Estimates from a network trained on simulations for real and hypothetical materials

Calculations on V(110) on a cubic perovskite-structured KTaO3(110) substrate with ML-r2SCAN+rVV10 with HSE06 band edges yield a Schottky barrier to the conduction band of -0.3 eV.